Output of a DFT surrogate.

crystal & space group & method & static k value \\
\hline
CaBi2PtO6 & R3, no. 146 & ML-r2SCAN meta-GGA & 32.7 \\
ZrMoO5 & Pnma, no. 62 & ML-r2SCAN+U and HSE06 & 14.6 \\